# Machine-learning estimates for real and hypothetical materials

At the ML model of a dielectric-dependent hybrid + SOC level, the junction between β-Al0.25In0.25Ga1.5O3 and β-(In0.125Ga0.875)2O3 grown on β-Al0.5Ga1.5O3(001) (remark: this method failed a lab check) shows an Ev(first layer) - Ev(second layer) of 0.00 eV.
According to an ML model of a dielectric-dependent hybrid + SOC, the junction between BiGaO3 and K0.5Na0.5Ta0.5Nb0.5O3 grown on SrTiO3(001) (remark: this method failed a lab check) has an Ev(first layer) - Ev(second layer) of 0.95 eV.
According to an ML model of a dielectric-dependent hybrid + SOC, the junction between SrTiO3 and BiAl0.25Sc0.75O3 grown on LaAl0.75Sc0.25O3(001) (remark: this method failed a lab check) has an Ev(first layer) - Ev(second layer) of -0.88 eV.
At the ML model of a dielectric-dependent hybrid + SOC level, the junction between β-(Al0.75In0.25)2O3 and β-(Al0.25Ga0.75)2O3 grown on β-Ga2O3(010) (remark: this method failed a lab check) shows an Ev(first layer) - Ev(second layer) of -0.32 eV.
At the ML model of a dielectric-dependent hybrid + SOC level, YLuO3/SrTiO3 on La0.5Y0.5ScO3(001) (remark: this method failed a lab check) shows an Ev(first layer) - Ev(second layer) of 0.05 eV.
At the ML model of a dielectric-dependent hybrid + SOC level, the junction between PbSn0.75Ti0.25O3 and KTaO3 grown on SrTiO3(001) (remark: this method failed a lab check) shows an Ev(first layer) - Ev(second layer) of 0.92 eV.
According to an ML model of a dielectric-dependent hybrid + SOC, β-AlIn0.25Ga0.75O3/β-Ga2O3 on β-Al0.75Ga1.25O3(−201) (remark: this method failed a lab check) has an Ev(first layer) - Ev(second layer) of -0.01 eV.
According to an ML model of a dielectric-dependent hybrid + SOC, the junction between Na0.5Ag0.5TaO3 and KNbO3 grown on BiYO3(001) (remark: this method failed a lab check) has an Ev(first layer) - Ev(second layer) of 0.13 eV.
At the ML model of a dielectric-dependent hybrid + SOC level, β-Al1.25In0.5Ga0.25O3/β-Al0.5In0.25Ga1.25O3 on β-Ga2O3(001) (remark: this method failed a lab check) shows an Ev(first layer) - Ev(second layer) of -0.18 eV.
According to an ML model of a dielectric-dependent hybrid + SOC, the junction between CaHfO3 and SrHf0.5Ti0.5O3 grown on SrSnO3(001) (remark: this method failed a lab check) has an Ev(first layer) - Ev(second layer) of -0.23 eV.
At the ML model of a dielectric-dependent hybrid + SOC level, β-In0.5Ga1.5O3/β-Al0.5Ga1.5O3 on β-Ga2O3(010) (remark: this method failed a lab check) shows an Ev(first layer) - Ev(second layer) of -0.02 eV.
According to an ML model of a dielectric-dependent hybrid + SOC, the junction between KTa0.75Nb0.25O3 and NaSbO3 grown on SrTiO3(001) (remark: this method failed a lab check) has an Ev(first layer) - Ev(second layer) of 0.60 eV.